Surrogate-model predictions

crystal, theory, ideal work of separation (W_sep) [J/m2]
tetragonal NbRu(111) on a cubic LaPd3(111) substrate, estimated r2SCAN+rVV10, 3.3
cubic TiTc(110) on a trigonal TiSe2(0001) substrate, estimated r2SCAN+rVV10, 2.1